According to ML-hybrid DFT (HSE06), C26H42Br4N4O [P1, no. 1] has a predicted bandgap of 4.17 eV.
According to ML-hybrid DFT (HSE06), HfI2 [P21212, no. 18] has a predicted bandgap of 0.82 eV.
According to ML-hybrid DFT (HSE06), In3Ga5As8 [C2] has a predicted bandgap of 0.96 eV.
At the ML-DD-RSH-CAM with spin-orbit coupling level, Ti3In4O12 [P21/m, no. 11] shows a predicted bandgap of 4.95 eV.
At the ML-hybrid DFT (HSE06) level, HfMgCeN3 [Imm2, no. 44] shows a predicted bandgap of 0.17 eV.
At the ML-hybrid DFT (HSE06) level, Bi2Sn2RbIn [P3m1, no. 156] shows a predicted bandgap of 0.00 eV.
At the ML-hybrid DFT (HSE06) level, VLiCl4 [P2/c, no. 13] shows a predicted bandgap of 2.79 eV.
At the ML-hybrid DFT (HSE06) level, Zn6Sc8Gd7SO20 [C2, no. 5] shows a predicted bandgap of 0.07 eV.
At the ML-hybrid DFT (HSE06) level, Pb3PtSe4S4 [R-3m, no. 166] shows a predicted bandgap of 0.10 eV.
According to ML-hybrid DFT (HSE06), ZnMnLi2F6 [R3, no. 146] has a predicted bandgap of 5.07 eV.
At the ML-hybrid DFT (HSE06) level, Ac3AlO6 [Cmc21] shows a predicted bandgap of 5.23 eV.
According to ML-GW (G0W0@r2SCAN), BaNa2S2 [P-3m1, no. 164] has a predicted bandgap of 4.74 eV.